Surrogate-model predictions for materials that may not exist (not simulated directly)

glassy Ge$_{0.58}$Te$_{0.34}$Se$_{0.08}$ was studied in ML-r2SCAN+D3 (remark: a learned potential made the glass), where its formation energy equals 0.04 eV/atom.
Within ML-r2SCAN+D3, glassy Se$_{0.52}$Ge$_{0.36}$Ga$_{0.12}$ (remark: a learned potential made the glass) is found to have a formation energy of -0.24 eV/atom.